Surrogate-model predictions

zinc-blende InP, mobile interstitial S [+2] by ML-HSE06 => migration enthalpy 1.42 eV
fluorite CaF2, Pd(i)^+2 by ML-predicted HSE06 => migration barrier 2.13 eV
GaP (F-43m), Cu migration by the interstitial mechanism, zinc-blende, charge +2 by ML-r2SCAN => migration barrier 0.54 eV
monoclinic HfO2, diffusing Br interstitials carrying total charge +3 by ML-HSE06 => migration barrier 2.34 eV
Y3Al5O12 (Ia-3d), migration of interstitial Ca, garnet, charge +2 by ML-estimated r2SCAN => migration barrier 0.88 eV
Si (Fd-3m), interstitial Cr atom with charge +1, diamond-cubic by estimated r2SCAN => activation energy for migration 0.8 eV
ZnS, diffusing Re interstitials, q = 0, zinc-blende by ML-predicted r2SCAN => migration enthalpy 1 eV
TiN, Nb_N with a neighbouring V_N, rock-salt by estimated r2SCAN => energy barrier for diffusion (excluding formation) 4.02 eV
4H-SiC, N(C) diffusing via V(C) with charge -2 by ML-r2SCAN => migration barrier 3.73 eV
TiO2 (P42/mnm), interstitial Ta diffusion, rutile, charge +5 by ML-predicted r2SCAN => hopping barrier for long-range diffusion 1.36 eV
ZnO (P63mc), -1 state of N atom at an interstitial site, wurtzite by ML-estimated r2SCAN => diffusion barrier 1.59 eV
GeO2 (P42/mnm), interstitial B carrying total charge +1, rutile by estimated HSE06 => migration enthalpy 1.34 eV
YF3 (Pnma), Au(i) in charge state +1, orthorhombic by ML-predicted r2SCAN => hopping barrier for long-range diffusion 1.2 eV
wurtzite BeO, +1 state of interstitial In atoms by ML-HSE06 => energy barrier for diffusion (excluding formation) 1.23 eV
ZrO2, Te(O) diffusing via V(O), q = 0, tetragonal by ML-estimated r2SCAN => diffusion barrier 2.95 eV
bcc Nb, substitutional Fe on the Nb sublattice diffusing with a Nb vacancy by ML-predicted r2SCAN => migration barrier 1.11 eV
ZnTe (F-43m), 0 state of C_Te–V_Te pair, zinc-blende by estimated r2SCAN => hopping barrier for long-range diffusion 1.92 eV
bixbyite Sc2O3, interstitial Lu atom in the +1 charge state by estimated r2SCAN => rate-limiting migration barrier 1.98 eV
YOF, vacancy-mediated Li_Y (V_Y partner) in the -5 charge state, rhombohedral by ML-predicted HSE06 => rate-limiting migration barrier 2.45 eV
In2O3 (Ia-3), Mn_i in the +4 charge state, bixbyite by ML-predicted r2SCAN => kinetic barrier to long-range diffusion 1.44 eV
CoSi2 (Fm-3m), calcium hopping via vacancies, fluorite-type, on Si's site, paired with a vacancy of Si by surrogate r2SCAN => hopping barrier for long-range diffusion 2.29 eV
aluminum nitride (AlN), interstitial vanadium diffusion, charge state +1 by ML-r2SCAN => migration barrier 2.49 eV
LiTaO3 (R3c), +1 state of Br_int, rhombohedral by surrogate r2SCAN => migration barrier 1.04 eV
β-Si3N4, vacancy-assisted As on N sites (with V_N), q = +3 by ML-predicted r2SCAN => migration energy 3.96 eV